Surrogate-model predictions

Within ML-r2SCAN+rVV10, LiBr(100) with a Sb2S3(101) overlayer is found to have a work of separation per unit area of 0.21 J m⁻².